A fitted model's guesses (not simulated directly):

ML-r²SCAN run on InAs(100) with a Hf3Rh5 overlayer finished: interface energy per unit area = 0.81 J/m^2
ML-r²SCAN run on AlGaN2(0001) with a ReB2 overlayer finished: interface energy per unit area = 2.60 J/m^2
ML-r²SCAN run on AlAs(001) with a ZrRh3 overlayer finished: interface energy per unit area = 0.30 J/m^2
ML-r²SCAN run on SiGe(110) with a ScGa2 overlayer finished: interface energy per unit area = 0.59 J/m^2
ML-r²SCAN run on ZnS(001) with a Zr5Te4 overlayer finished: interface energy per unit area = -0.12 J/m^2
ML-r²SCAN run on InAlP2(001) with a HfPd3 overlayer finished: interface energy per unit area = 1.02 J/m^2
ML-r²SCAN run on NbAl3 on BeTe(001) finished: interface energy per unit area = 1.31 J/m^2
ML-r²SCAN run on O-terminated diamond(111) with a ZrGa2 overlayer finished: interface energy per unit area = -4.87 J/m^2
ML-r²SCAN run on Tm on α-Ga2O3(0001) finished: interface energy per unit area = -7.09 J/m^2
ML-r²SCAN run on 6H-SiC(0001) with a NiGa overlayer finished: interface energy per unit area = 1.64 J/m^2
ML-r²SCAN run on β-Ga2O3(100) with a TiRe overlayer finished: interface energy per unit area = -1.53 J/m^2
ML-r²SCAN run on Si(100) with a TiB2 overlayer finished: interface energy per unit area = 2.34 J/m^2
ML-r²SCAN run on CdTe(001) with a Ba overlayer finished: interface energy per unit area = -3.89 J/m^2
ML-r²SCAN run on AlAs(001) with a Zr2Pd overlayer finished: interface energy per unit area = 0.12 J/m^2
ML-r²SCAN run on ZnS(110) with a PtIn2 overlayer finished: interface energy per unit area = 1.02 J/m^2
ML-r²SCAN run on ZrNi2Ga on ZnO(0001) finished: interface energy per unit area = -2.09 J/m^2
ML-r²SCAN run on GaSb(110) with a TaRh3 overlayer finished: interface energy per unit area = 0.59 J/m^2
ML-r²SCAN run on H-terminated diamond(100) with a BeCo overlayer finished: interface energy per unit area = 2.63 J/m^2
ML-r²SCAN run on AlGaN2(10-10) with an AuAl2 overlayer finished: interface energy per unit area = 1.05 J/m^2
ML-r²SCAN run on 6H-SiC(000-1) with a Pd overlayer finished: interface energy per unit area = -0.65 J/m^2
ML-r²SCAN run on CdS(10-10) with a Mo2B overlayer finished: interface energy per unit area = 1.45 J/m^2
ML-r²SCAN run on La3S4 on CdS(10-10) finished: interface energy per unit area = -0.14 J/m^2
ML-r²SCAN run on ScRh on InAlAs2(110) finished: interface energy per unit area = 0.45 J/m^2
ML-r²SCAN run on AlGaN2(10-10) with a GdB6 overlayer finished: interface energy per unit area = 1.52 J/m^2